Machine-learning estimates (not simulated directly):

crystal & method & remark & result \\
\hline
interface of ZnSe$_{0.75}$S$_{0.25}$ with Ga$_{0.5625}$Al$_{0.4375}$As grown on Ge(110) & ML-HSE06 + spin-orbit coupling & this method failed a lab check & valence band offset (ZnS$_{0.25}$Se$_{0.75}$ relative to Al$_{0.4375}$Ga$_{0.5625}$As) -0.87 eV \\
interface of InP$_{0.875}$As$_{0.125}$ with Al$_{0.625}$Ga$_{0.375}$As$_{0.375}$Sb$_{0.625}$ grown on InP(001) & ML-HSE06 + spin-orbit coupling & this method failed a lab check & valence band offset (InAs$_{0.125}$P$_{0.875}$ relative to Al$_{0.625}$Ga$_{0.375}$As$_{0.375}$Sb$_{0.625}$) -0.64 eV \\
In0.3125Ga0.6875As0.75Sb0.25/InAs0.25P0.75 on GaSb(001) & ML-HSE06 + spin-orbit coupling & this method failed a lab check & valence band offset (In$_{0.3125}$Ga$_{0.6875}$As$_{0.75}$Sb$_{0.25}$ relative to InAs$_{0.25}$P$_{0.75}$) 0.51 eV \\
AlSb/InAs0.875Sb0.125 on InSb(001) & ML-HSE06 + spin-orbit coupling & this method failed a lab check & valence band offset (AlSb relative to InAs$_{0.875}$Sb$_{0.125}$) -0.08 eV \\